Predictions of a model fitted to DFT for possibly hypothetical materials (not calculations):

Calculations on a-Ge0.7Hf0.3O2 on a 4H-SiC substrate with ML-r2SCAN with hybrid band edges (remark: a learned potential made the glass; this method failed a lab check) yield an electron barrier of 0.35 eV.
With ML-r2SCAN with hybrid band edges, we obtain for a-Ta0.6Ge0.4O2.3 on an InP substrate (remark: a learned potential made the glass; this method failed a lab check) an electron barrier of 2.09 eV.
With ML-r2SCAN with hybrid band edges, we obtain for a-As0.9Y0.1O2.4 on a GaN substrate (remark: a learned potential made the glass; this method failed a lab check) an electron barrier of 1.43 eV.
Calculations on a-NbTaO5 on a 4H-SiC substrate with ML-r2SCAN with hybrid band edges (remark: a learned potential made the glass; this method failed a lab check) yield an electron barrier of -0.01 eV.
Calculations on a-La0.6Ga0.4O1.5 on a 4H-SiC substrate with ML-r2SCAN with hybrid band edges (remark: a learned potential made the glass; this method failed a lab check) yield an electron barrier of 0.11 eV.
Calculations on amorphous Hf0.6Si0.4O1.22N0.52 on monolayer MoS2 with ML-r2SCAN with hybrid band edges (remark: a learned potential made the glass; this method failed a lab check) yield an electron barrier of 1.98 eV.
With ML-r2SCAN with hybrid band edges, we obtain for a-Zr0.8Er0.2O1.9 on an InAlAs2 substrate (remark: a learned potential made the glass; this method failed a lab check; 4f levels left out) an electron barrier of 1.44 eV.
Calculations on a-Si0.8Er0.2O1.63N0.18 on a GaN substrate with ML-r2SCAN with hybrid band edges (remark: a learned potential made the glass; this method failed a lab check; 4f levels left out) yield an electron barrier of 3.36 eV.
Calculations on a-B0.8P0.2O1.7 on a GaN substrate with ML-r2SCAN with hybrid band edges (remark: a learned potential made the glass; this method failed a lab check) yield an electron barrier of 4.79 eV.
With ML-r2SCAN with hybrid band edges, we obtain for a-LuPO4 on a 4H-SiC substrate (remark: a learned potential made the glass; this method failed a lab check) an electron barrier of 2.71 eV.
Calculations on a-Si0.8Ta0.2O1.8N0.2 on a MoS2 monolayer substrate with ML-r2SCAN with hybrid band edges (remark: a learned potential made the glass; this method failed a lab check) yield an electron barrier of 2.02 eV.
Calculations on a-Ti0.7Si0.3O1.71N0.19 on a 4H-SiC substrate with ML-r2SCAN with hybrid band edges (remark: a learned potential made the glass; this method failed a lab check) yield an electron barrier of 0.01 eV.